Estimated by a model fitted to DFT

Task: estimate the estimated r2SCAN+rVV10 result for a cubic Pb(100)/TiSi2(111) [Fddd] junction.
Answer: work of separation per unit area 1.15 J m⁻²

Task: estimate the estimated r2SCAN+rVV10 result for a monoclinic Te2O5(001)/orthorhombic Na2PtO2(011) junction.
Answer: work of separation per unit area 0.92 J m⁻²

Task: estimate the estimated r2SCAN+rVV10 result for an orthorhombic RuP2(101)/cubic InAs(100) junction.
Answer: work of separation per unit area 2.19 J m⁻²

Task: estimate the estimated r2SCAN+rVV10 result for CoAl(110) on ZnF2(100) (remark: this method has passed no lab check, and failed one on pairs that react).
Answer: interface separation energy 0.9 J m⁻²

Q: What does estimated r2SCAN+rVV10 give for Fm-3m Pd(100) on P42/mnm CrO2(110)?
A: The work of separation per unit area is 1.77 J m⁻².

Q: What does estimated r2SCAN+rVV10 give for a cubic PaAs(100)/cubic Pd3Sn(111) junction?
A: The work of separation per unit area is 2.43 J m⁻².

Q: What does estimated r2SCAN+rVV10 give for a cubic ThGe(100)/cubic YNiSb(100) junction (remark: this method failed a lab check: work of separation)?
A: The work of separation per unit area is 2.61 J m⁻².

Task: estimate the estimated r2SCAN+rVV10 result for a hexagonal BaAg5(11-21)/cubic YPt2(110) junction.
Answer: work of separation per unit area 2.26 J m⁻²

Task: estimate the estimated r2SCAN+rVV10 result for I4/mmm Sr3Ti2O7(001) on R-3m CdCN2(01-12).
Answer: work of separation per unit area 0.58 J m⁻²

Q: What does estimated r2SCAN+rVV10 give for an orthorhombic NdRhO3(100)/tetragonal SrTiN2(001) junction?
A: The work of separation per unit area is 1.57 J m⁻².

Q: What does estimated r2SCAN+rVV10 give for Pm-3m YPt3(110) on Fm-3m VH2(111)?
A: The work of separation per unit area is 3.07 J m⁻².

Q: What does estimated r2SCAN+rVV10 give for Fm-3m ErSb(100) on R-3c Ga2O3(0001) (remark: this method failed a lab check: work of separation)?
A: The work of separation per unit area is 1.41 J m⁻².

Q: What does estimated r2SCAN+rVV10 give for a tetragonal TmOI(001)/monoclinic AlNbO4(20-1) junction?
A: The work of separation per unit area is 0.23 J m⁻².

Task: estimate the estimated r2SCAN+rVV10 result for a cubic Al(111)/rhombohedral RbTmS2(10-14) junction (remark: this method failed a lab check: work of separation).
Answer: work of separation per unit area 0.79 J m⁻²

Task: estimate the estimated r2SCAN+rVV10 result for a trigonal Ni2In3(10-10)/orthorhombic Ta5B6(010) junction.
Answer: work of separation per unit area 4.02 J m⁻²

Task: estimate the estimated r2SCAN+rVV10 result for a cubic LiZn(111)/cubic Pd13Te3(111) junction.
Answer: work of separation per unit area 3.11 J m⁻²